{"compound": "ZrGa on AlN(10-10)", "method": "ML-r2SCAN with HSE06 band edges", "remark": "this method failed a lab check", "n-type barrier height [eV]": 2.5}
{"compound": "La₀.₅Bi₀.₅Al₀.₇₅Sc₀.₂₅O₃/Sr₀.₅Ba₀.₅TiO₃ heterojunction on K₀.₅Na₀.₅Ta₀.₇₅Nb₀.₂₅O₃(001)", "method": "an ML model of a dielectric-dependent hybrid + spin-orbit coupling", "remark": "this method failed a lab check", "CBO (Ba₀.₅Sr₀.₅TiO₃ relative to La₀.₅Bi₀.₅Al₀.₇₅Sc₀.₂₅O₃) [eV]": -1.1}
{"compound": "monoclinic F7 Sr1 V1", "space_group": "#11", "method": "ML-r²SCAN", "static dielectric constant": 11}
{"compound": "triclinic Cr6 O25 Sb8", "space_group": "#2", "method": "ML-r2SCAN+U", "hole effective mass [m₀]": 9}
{"compound": "monoclinic Ge1 Si1 Ti1", "space_group": "#15", "method": "ML-r²SCAN", "ρ(300 K) [μΩ·cm]": 13}
{"compound": "Zn₀.₁₂₅Cd₀.₁₈₇₅Mg₀.₆₈₇₅S/GaAs heterojunction on GaAs(001)", "method": "ML-HSE06 + spin-orbit coupling", "remark": "this method failed a lab check", "VBO (Zn₀.₁₂₅Cd₀.₁₈₇₅Mg₀.₆₈₇₅S relative to GaAs) [eV]": -2.1}
{"compound": "Hg0.625Zn0.375S/Si0.0625Ge0.84375Sn0.09375 on Si(001)", "method": "ML-HSE06 + spin-orbit coupling", "remark": "this method failed a lab check", "VBO (Hg₀.₆₂₅Zn₀.₃₇₅S relative to Si₀.₀₆₂₅Ge₀.₈₄₃₇₅Sn₀.₀₉₃₇₅) [eV]": -1.5}
{"compound": "Eu6WS6N4", "space_group": "Fmmm", "method": "ML-GW (G0W0@r2SCAN)", "predicted energy gap [eV]": 0.6}